Task: estimate the ML-r2SCAN+rVV10 result for single-layer h-BN/Ru(0001).
Answer: work per unit area to rigidly separate the interface 0.46 J m-2

Task: estimate the ML-r2SCAN+rVV10 result for single-layer Bi2Se3/NiSi2(111).
Answer: work per unit area to rigidly separate the interface 0.48 J m-2

Q: What does ML-r2SCAN+rVV10 give for monolayer PbI2 on Ru(11-20)?
A: The work per unit area to rigidly separate the interface is 1.76 J m-2.

Q: What does ML-r2SCAN+rVV10 give for single-layer BiOI/ZrTe2?
A: The work per unit area to rigidly separate the interface is 0.22 J m-2.

Task: estimate the ML-r2SCAN+rVV10 result for single-layer PbI2/ZrSiSe.
Answer: work per unit area to rigidly separate the interface 0.21 J m-2

Task: estimate the ML-r2SCAN+rVV10 result for monolayer WSSe (Se side down) on Al(110).
Answer: work per unit area to rigidly separate the interface 0.48 J m-2

Q: What does ML-r2SCAN+rVV10 give for monolayer SnO on Co(10-10)?
A: The work per unit area to rigidly separate the interface is 1.62 J m-2.

Q: What does ML-r2SCAN+rVV10 give for single-layer WSi2N4/Ca2N?
A: The work per unit area to rigidly separate the interface is 0.77 J m-2.

Task: estimate the ML-r2SCAN+rVV10 result for single-layer TiS3/TaN(100).
Answer: work per unit area to rigidly separate the interface 3.84 J m-2

Q: What does ML-r2SCAN+rVV10 give for single-layer TiS3/NiTe2?
A: The work per unit area to rigidly separate the interface is 0.34 J m-2.

Q: What does ML-r2SCAN+rVV10 give for single-layer BiOBr/Y(10-10)?
A: The work per unit area to rigidly separate the interface is 2.04 J m-2.

Q: What does ML-r2SCAN+rVV10 give for single-layer antimonene/HfSiS?
A: The work per unit area to rigidly separate the interface is 0.28 J m-2.

Task: estimate the ML-r2SCAN+rVV10 result for single-layer GeS/Zn(0001).
Answer: work per unit area to rigidly separate the interface 0.54 J m-2

Task: estimate the ML-r2SCAN+rVV10 result for monolayer MoSe2 on VTe2.
Answer: work per unit area to rigidly separate the interface 0.30 J m-2

Q: What does ML-r2SCAN+rVV10 give for single-layer BiOCl/VTe2?
A: The work per unit area to rigidly separate the interface is 0.22 J m-2.

Q: What does ML-r2SCAN+rVV10 give for single-layer Bi2Se3/TaSe2?
A: The work per unit area to rigidly separate the interface is 0.26 J m-2.

Q: What does ML-r2SCAN+rVV10 give for monolayer WSe2 on Ga(010)?
A: The work per unit area to rigidly separate the interface is 0.42 J m-2.

Q: What does ML-r2SCAN+rVV10 give for single-layer HfS2/CoSi2(111)?
A: The work per unit area to rigidly separate the interface is 0.40 J m-2.

Q: What does ML-r2SCAN+rVV10 give for single-layer PtS2/Ta(110)?
A: The work per unit area to rigidly separate the interface is 5.37 J m-2.

Q: What does ML-r2SCAN+rVV10 give for single-layer MoSSe (S side down)/TiC(100)?
A: The work per unit area to rigidly separate the interface is 0.48 J m-2.

Task: estimate the ML-r2SCAN+rVV10 result for single-layer SnS2/Pt(100).
Answer: work per unit area to rigidly separate the interface 2.75 J m-2

Q: What does ML-r2SCAN+rVV10 give for single-layer α-In2Se3 (octahedral In down)/Pb(111)?
A: The work per unit area to rigidly separate the interface is 0.52 J m-2.

Q: What does ML-r2SCAN+rVV10 give for single-layer Bi2Se3/Zr(10-10)?
A: The work per unit area to rigidly separate the interface is 5.83 J m-2.

Task: estimate the ML-r2SCAN+rVV10 result for monolayer GaTe on RhTe2.
Answer: work per unit area to rigidly separate the interface 0.28 J m-2

Task: estimate the ML-r2SCAN+rVV10 result for single-layer PdS2/PdBi2.
Answer: work per unit area to rigidly separate the interface 0.39 J m-2

Q: What does ML-r2SCAN+rVV10 give for single-layer ZrSe2/Ir(100)?
A: The work per unit area to rigidly separate the interface is 1.80 J m-2.

Q: What does ML-r2SCAN+rVV10 give for single-layer Bi2Se3/PdTe2?
A: The work per unit area to rigidly separate the interface is 0.30 J m-2.

Q: What does ML-r2SCAN+rVV10 give for single-layer ZrSe2/Zr(10-10)?
A: The work per unit area to rigidly separate the interface is 2.46 J m-2.

Task: estimate the ML-r2SCAN+rVV10 result for single-layer HfS2/Rh(111).
Answer: work per unit area to rigidly separate the interface 1.64 J m-2

Task: estimate the ML-r2SCAN+rVV10 result for monolayer MoSSe (S side down) on Td-WTe2.
Answer: work per unit area to rigidly separate the interface 0.28 J m-2

Q: What does ML-r2SCAN+rVV10 give for single-layer arsenene/NiAl(110)?
A: The work per unit area to rigidly separate the interface is 1.11 J m-2.

Q: What does ML-r2SCAN+rVV10 give for single-layer MoSSe (S side down)/VTe2?
A: The work per unit area to rigidly separate the interface is 0.30 J m-2.